Task: estimate the ML-HSE06 result for B36H42O2 (P-1).
Answer: predicted electronic band gap 5.2 eV

Task: estimate the ML-HSE06 result for Rh2GaBiN (P21/m).
Answer: predicted electronic band gap 0.0 eV

Task: estimate the ML-r²SCAN+rVV10 with HSE06 band edges result for a film of cubic Cu3Au (111) on monoclinic lanthanum tantalate (100) (remark: this method failed a lab check).
Answer: ΦBn 1.3 eV

Q: What does ML-r2SCAN give for amorphous Si70Sc30 oxide (remark: a learned potential made the glass)?
A: The predicted band gap (tail states included) is 4.3 eV.

Q: What does ML-r²SCAN+rVV10 give for a stack of two Ni(OH)2 monolayers (remark: this method failed a lab check)?
A: The ideal work of separation is 0.64 J m⁻².

Task: estimate the ML-r²SCAN+rVV10 result for amorphous indium-arsenic-tellurium (13 at.% In, 15 at.% As and 72 at.% Te) (remark: a learned potential made the glass).
Answer: volumetric mass density 5.6 g cm⁻³

Q: What does ML-r²SCAN+U give for Ba2CaCuMn2F14 (C2/c) (remark: without LO-TO splitting)?
A: The top zone-centre optical mode is 603 cm-1.

Q: What does ML-r²SCAN+U and HSE06 give for Li2Ni5MnO8 (Immm)?
A: The total (electronic + ionic) dielectric constant is 12.